## Hg4Bi2O7 (P3121)
ML-r2SCAN shifted to the HSE06 gap results
birefringence at long wavelengths: 0.10

## SrAgGa5 (P4/mmm)
ML-r2SCAN results
interband ε2 (5 eV): 3.9

## MgGa3OS4I (P-3m1, #164)
ML-HSE06 results
predicted least direct gap: 2.0 eV

## Ti4H5CaN9 (P21/c, #14)
ML-r2SCAN+rVV10 results
density: 3.2 g/cm³